Values estimated by a neural network for known or invented materials.

With ML-r²SCAN+rVV10, we obtain for Tl(0001)/1L-MoSi2N4 an unrelaxed work of separation W_sep of 0.33 J/m^2.

With ML-r²SCAN+U, we obtain for RaMo6O10 (Pnma) an average electron effective mass of 5.4 m₀.

With an ML model of a learned potential, we obtain for amorphous Al-Si-Mg-O (cation ratio Al:Si:Mg = 38:32:30) a ρ of 2.67 g/cm3.

Calculations on intermetallic Zr3Ga (No. 194) with ML-r2SCAN yield an estimated bandgap of 0.00 eV.

With ML-r²SCAN with HSE06 band edges, we obtain for Al on Sn's site in Li2CdSnS4 (Pmn21) (remark: further charges may be stable) a (+1/0) donor level above the valence band of 0.71 eV.

Calculations on zirconium cobalt germanide (ZrCo6Ge4) (No. 166) with ML-r2SCAN yield a formation energy per atom of -0.15 eV atom⁻¹.

Calculations on the (0001) surface of intermetallic TiIr7 (No. 187) with an ML model of the study of adsorption in HSE06+D4 (starting from r²SCAN+rVV10's structures) yield a HSE06+D4 adsorption energy of sulfur of -2.70 eV.

Calculations on zinc manganese sulfide (Zn4MnS5) (No. 156) (at 300 K) with ML-r2SCAN yield a κ_lat without phonon-isotope scattering of 22.1 W/m-K.

Calculations on Cu(110)/1L-Bi2Se3 with ML-r²SCAN+rVV10 yield an unrelaxed work of separation W_sep of 1.64 J/m^2.

With ML-r²SCAN+rVV10, we obtain for Tl(0001) on MoO2(100) (tugarinovite structure) (remark: this method failed a lab check) a work of separation of 0.79 J/m^2.

With ML-r²SCAN+rVV10, we obtain for strontium zirconium antimonide (SrZrSb2) (No. 121) a plasma energy of 2.00 eV.

Calculations on CsCu4As4I3O7 (No. 12) with ML-r²SCAN+U yield a shear modulus of 8.6 GPa.

Calculations on the (100) surface of thorium cadmium silicide (Th2CdSi2) (No. 55) with ML-r2SCAN yield an E_surf of 1.18 J/m^2.

Calculations on the interface between Sb(0001) and MoO3(100) (molybdite structure) with ML-r²SCAN+rVV10 (remark: this method failed a lab check) yield a work of separation of 0.36 J/m^2.

Calculations on the interface of PbTi0.75Zr0.25O3 with SrHf0.5Zr0.5O3 (substrate: SrHfO3(001)) with an ML model of a dielectric-dependent hybrid + SOC (remark: this method failed a lab check) yield a conduction band offset of the second layer with respect to the first layer of 2.33 eV.

Calculations on Y2GeO5 (Cmc21) with ML-r2SCAN yield a direction-averaged coefficient of linear thermal expansion (CLTE) at 300 K of 5.5 ppm/K.